compound & symmetry & system & functional & remark & result \\
\hline
Ba$_5$Pd$_2$Ga & I4/mcm, #140 & (0 0 1) face & ML-DFT (r2SCAN) & - & work function 2.77 eV \\
SbPSe$_4$ homobilayer & - & - & ML-r2SCAN+rVV10 & this method failed a lab check & work of adhesion (W$_{ad}$) 0.258 J/m^2 \\